Machine-learning estimates, not calculations

| Compound | Symmetry | System | Theory | Remark | Result |
|---|---|---|---|---|---|
| 3C-silicon carbide | - | pair made of La incorporated on the Si sublattice and Ni at an interstitial site (La_{Si}–Ni_{i}) | estimated HSE06 | shallow levels aren't counted | (+1/0) CTL above the VBM 0.86 eV |
| monoclinic zirconium oxide | P21/c, no. 14 | pair made of Ag incorporated on the Zr sublattice and F incorporated on the O sublattice (Ag_{Zr}–F_{O}) | ML-HSE06 | shallow levels aren't counted | (0/-1) CTL above the VBM 1.51 eV |
| HfO2 | Pca21 | S on O's site next to interstitial Ni | ML-estimated HSE06 | shallow levels aren't counted | (+1/0) CTL above the VBM 3.19 eV |
| wurtzite AlN | P63mc | P on N's site next to interstitial H | ML-estimated HSE06 | shallow levels aren't counted | (+1/-1) CTL above the VBM 3.41 eV |
| beta-gallia | C2/m, no. 12 | pair made of As incorporated on the O sublattice and N incorporated on the O sublattice (As_{O}–N_{O}) | ML-estimated HSE06 | shallow levels aren't counted | (+1/0) CTL above the VBM 2.35 eV |
| cubic indium sesquioxide | - | pair made of Cl incorporated on the O sublattice and Si incorporated on the O sublattice (Cl_{O}–Si_{O}) | estimated HSE06 | shallow levels aren't counted | (+6/+5) CTL above the VBM 0.75 eV |